Estimates, from a fitted model

Columns: ML-estimated volume per atom [Å³]; ML-estimated polycrystalline bulk modulus [GPa]; ML-estimated modulus of elasticity [GPa]
K1 P2 S6 Sm1 23.6 28.7 36.1
As1 Eu1 Se3 25.7 41.9 48.0
Ca3 Se1 Te2 29.9 44.5 69
K1 O6 P1 Si2 (space group C2/c) 14.04 44.3 67
Ti5RuSb2 17.95 127 150
Cu24 S20 Si3 Tl2 16.94 70 64
KHoSe2 28.5 40.4 62
Cl2 H9 Mn1 O4 Tm3 11.58 53 66
YBi<sub>1.6</sub>Sb<sub>0.4</sub>IO<sub>4</sub> 18.26 71 87
NbCa2BO6 11.81 128 166
Cl4 H6 N12 Si9 Zn4 13.23 54 88
Br1 Nd1 O7 W1 Yb2 14.14 118 145
B4 Ir5 Zr2 12.34 281 330
Hf2Zr2C3 14.34 190 307
Cd2 Mn3 Sb4 24.2 42.3 57
F1 O10 Rb2 Sn4 Y1 14.75 112 135